Neural-network predictions for real and hypothetical materials:

ML-r2SCAN with HSE06 band edges run on pentamagnesium digallide/indium phosphide (110) (remark: this method failed a lab check) finished: n-type SBH = 0.19 eV
ML-r2SCAN with HSE06 band edges run on Ta2Ni on BeTe(001) (remark: this method failed a lab check) finished: n-type SBH = 2.05 eV
ML-r2SCAN with HSE06 band edges run on VPt on In2AsP(001) (remark: this method failed a lab check) finished: n-type SBH = 0.05 eV
ML-r2SCAN with HSE06 band edges run on scandium monoselenide/6H-SiC(0001) (remark: this method failed a lab check) finished: n-type SBH = 1.06 eV